Approximate values from a learned model for real and hypothetical materials (not first-principles results):

monolayer PdSe2 on NiAl(110) by ML-r2SCAN+rVV10 with HSE06 band edges (remark: this method failed a lab check) -> Schottky barrier to the conduction band 1.0 eV
1L SnSe$_{2}$ contacted by Sn(100) by ML-r2SCAN+rVV10 with HSE06 band edges (remark: this method failed a lab check) -> Schottky barrier to the conduction band 0.1 eV
monolayer α-In2Se3 (tetrahedral In down) on MoSi2(110) by ML-r2SCAN+rVV10 with HSE06 band edges (remark: this method failed a lab check) -> Schottky barrier to the conduction band 0.1 eV
1L SnS$_{2}$ contacted by PdBi$_{2}$ by ML-r2SCAN+rVV10 with HSE06 band edges (remark: this method failed a lab check) -> Schottky barrier to the conduction band 0.2 eV
1L WSe$_{2}$ contacted by Au(100) by ML-r2SCAN+rVV10 with HSE06 band edges (remark: this method failed a lab check) -> Schottky barrier to the conduction band 0.9 eV
1L PdS$_{2}$ contacted by RuAl(110) by ML-r2SCAN+rVV10 with HSE06 band edges (remark: this method failed a lab check) -> Schottky barrier to the conduction band 0.8 eV
1L GeS contacted by Ta$_{2}$Se by ML-r2SCAN+rVV10 with HSE06 band edges (remark: this method failed a lab check) -> Schottky barrier to the conduction band 0.8 eV
monolayer Bi2Se3 on Ag(110) by ML-r2SCAN+rVV10 with HSE06 band edges (remark: this method failed a lab check) -> Schottky barrier to the conduction band -0.9 eV
1L GeS contacted by NiAl(110) by ML-r2SCAN+rVV10 with HSE06 band edges (remark: this method failed a lab check) -> Schottky barrier to the conduction band 1.1 eV
1L MoSe$_{2}$ contacted by RuO$_{2}$(110) by ML-r2SCAN+rVV10 with HSE06 band edges (remark: this method failed a lab check) -> Schottky barrier to the conduction band 1.4 eV
1L HfSe$_{2}$ contacted by Ni(100) by ML-r2SCAN+rVV10 with HSE06 band edges (remark: this method failed a lab check) -> Schottky barrier to the conduction band 0.2 eV
1L WSi$_{2}$N$_{4}$ contacted by Ti$_{3}$C$_{2}$Cl$_{2}$ by ML-r2SCAN+rVV10 with HSE06 band edges (remark: this method failed a lab check) -> Schottky barrier to the conduction band 1.9 eV
1L α-In$_{2}$Se$_{3}$ (tetrahedral In down) contacted by NiSi$_{2}$(110) by ML-r2SCAN+rVV10 with HSE06 band edges (remark: this method failed a lab check) -> Schottky barrier to the conduction band 0.6 eV
1L α-In$_{2}$Se$_{3}$ (octahedral In down) contacted by ZrTe$_{2}$ by ML-r2SCAN+rVV10 with HSE06 band edges (remark: this method failed a lab check) -> Schottky barrier to the conduction band -0.1 eV
monolayer InSe on Os(10-10) by ML-r2SCAN+rVV10 with HSE06 band edges (remark: this method failed a lab check) -> Schottky barrier to the conduction band 1.0 eV
1L WSSe (S side down) contacted by Sb(0001) by ML-r2SCAN+rVV10 with HSE06 band edges (remark: this method failed a lab check) -> Schottky barrier to the conduction band 0.3 eV
1L SnS contacted by Ni(111) by ML-r2SCAN+rVV10 with HSE06 band edges (remark: this method failed a lab check) -> Schottky barrier to the conduction band 0.8 eV
1L arsenene contacted by NiSi$_{2}$(111) by ML-r2SCAN+rVV10 with HSE06 band edges (remark: this method failed a lab check) -> Schottky barrier to the conduction band 0.8 eV
1L ZrSe$_{2}$ contacted by As(0001) by ML-r2SCAN+rVV10 with HSE06 band edges (remark: this method failed a lab check) -> Schottky barrier to the conduction band 0.2 eV
1L MoTe$_{2}$ contacted by CoSi$_{2}$(111) by ML-r2SCAN+rVV10 with HSE06 band edges (remark: this method failed a lab check) -> Schottky barrier to the conduction band 1.1 eV
monolayer MoTe2 on Pb(110) by ML-r2SCAN+rVV10 with HSE06 band edges (remark: this method failed a lab check) -> Schottky barrier to the conduction band 0.4 eV
1L HfSe$_{2}$ contacted by Sc(0001) by ML-r2SCAN+rVV10 with HSE06 band edges (remark: this method failed a lab check) -> Schottky barrier to the conduction band 0.2 eV
1L PtS$_{2}$ contacted by NiSi$_{2}$(111) by ML-r2SCAN+rVV10 with HSE06 band edges (remark: this method failed a lab check) -> Schottky barrier to the conduction band 0.9 eV
1L antimonene contacted by Au(100) by ML-r2SCAN+rVV10 with HSE06 band edges (remark: this method failed a lab check) -> Schottky barrier to the conduction band 0.8 eV